These calculated values have been blurred a little, so none is exact

approximate HSE predicts that C on O's site next to S on O's site in α-quartz SiO2 [P3221] (remark: the host may rearrange around C_O–S_O(+2)) has a binding energy (positive if they attract) (C_O(+2) + S_O(0) → C_O–S_O(+2)) of 1.82 eV.

approximate HSE predicts that a complex of aluminum substituting for zirconium and aluminum substituting for hafnium in HfZrO4 [Pc, no. 7] (an ordered alloy) (remark: the host may rearrange around Al_Hf–Al_Zr(0)) has a binding energy (positive if they attract) (between neutral defects) of 0.92 eV.

approximate HSE gives a complex of sulfur substituting for oxygen and calcium substituting for hafnium in monoclinic HfO2 a binding energy (positive if they attract) (Ca_Hf(-2) + S_O(0) → Ca_Hf–S_O(-2)) of 0.19 eV.

approximate HSE predicts that a complex of lithium substituting for gallium and arsenic substituting for nitrogen in wurtzite GaN [P63mc, no. 186] (remark: As_N–Li_Ga can rearrange into a lower defect) has a binding energy (positive if they attract) (As_N(0) + Li_Ga(0) → As_N–Li_Ga(0)) of 2.04 eV.

approximate HSE gives a complex of a carbon-on-silicon antisite defect and boron substituting for silicon in 3C-SiC a binding energy (positive if they attract) (B_Si(0) + C_Si(0) → B_Si–C_Si(0)) of 0.32 eV.

approximate HSE predicts that La on Sr's site next to La on Sr's site in tetragonal SrTiO3 [I4/mcm] (remark: sensitive to the host's soft mode; the perfect host can distort, which the reference lacks) has a binding energy (positive if they attract) (Fermi level at the host's own trapped hole's level) of 0.06 eV.

approximate HSE gives a complex of a vacancy on the oxygen sublattice and sulfur substituting for oxygen in monoclinic Ga2O3 a binding energy (positive if they attract) (S_O(0) + v_O(0) → S_O–v_O(0)) of -0.16 eV.

approximate HSE predicts that a complex of titanium substituting for aluminum and beryllium substituting for aluminum in 2H-AlN has a binding energy (positive if they attract) (Be_Al(-1) + Ti_Al(0) → Be_Al–Ti_Al(-1)) of 0.25 eV.

approximate HSE gives a complex of interstitial hydrogen and interstitial fluorine in zinc-blende SiGe [F-43m, no. 216] (an ordered alloy) (remark: F_i can rearrange into a lower defect) a binding energy (positive if they attract) (Fermi level at mid-gap) of 0.94 eV.

approximate HSE gives a complex of nitrogen at a substitutional site and arsenic at a substitutional site in Si-I a binding energy (positive if they attract) (Fermi level at mid-gap) of 1.13 eV.

approximate HSE predicts that a complex of nitrogen substituting for oxygen and gallium substituting for zirconium in monoclinic ZrO2 has a binding energy (positive if they attract) (Ga_Zr(-1) + N_O(-1) → Ga_Zr–N_O(-2)) of 0.21 eV.

approximate HSE gives a complex of oxygen substituting for selenium and molybdenum substituting for tungsten in 2H-WSe2 a binding energy (positive if they attract) (Fermi level at the conduction band's bottom) of -0.48 eV.

approximate HSE gives a complex of silicon substituting for yttrium and hafnium substituting for yttrium in cubic Y2O3 [Ia-3, no. 206] a binding energy (positive if they attract) (Fermi level at mid-gap) of 0.08 eV.

approximate HSE predicts that F on O's site next to a vacancy of O in MgO [Fm-3m] has a binding energy (positive if they attract) (Fermi level at mid-gap) of -0.42 eV.

approximate HSE gives Zn on Ga's site next to a vacancy of Ga in InGaZnO4 [P2/m] (an ordered alloy) (remark: Zn_Ga–v_Ga(+1) can rearrange into a lower defect; the host may rearrange around Zn_Ga–v_Ga(+1); the host may rearrange around v_Ga(0); v_Ga can rearrange into a lower defect) a binding energy (positive if they attract) (Zn_Ga(+1) + v_Ga(0) → Zn_Ga–v_Ga(+1)) of 1.27 eV.

approximate HSE gives O on N's site next to Si on N's site in β-Si3N4 [P63/m] a binding energy (positive if they attract) (Fermi level at the valence band's top) of -0.79 eV.

approximate HSE predicts that a complex of interstitial hydrogen and nitrogen substituting for oxygen in hexagonal La2O3 (remark: the host may rearrange around N_O–H_i(+2); the host may rearrange around N_O(+1)) has a binding energy (positive if they attract) (N_O(+1) + H_i(+1) → N_O–H_i(+2)) of 1.23 eV.

approximate HSE gives a complex of fluorine substituting for oxygen and carbon substituting for aluminum in alpha-Al2O3 (remark: C_Al–F_O can rearrange into a lower defect) a binding energy (positive if they attract) (C_Al(+1) + F_O(+1) → C_Al–F_O(+2)) of 0.55 eV.

approximate HSE gives a complex of sulfur substituting for arsenic and beryllium substituting for gallium in zinc-blende GaAs a binding energy (positive if they attract) (Be_Ga(-1) + S_As(+1) → Be_Ga–S_As(0)) of 0.42 eV.

approximate HSE predicts that a complex of titanium substituting for hafnium and boron substituting for silicon in hafnon (HfSiO4) has a binding energy (positive if they attract) (between neutral defects) of 0.08 eV.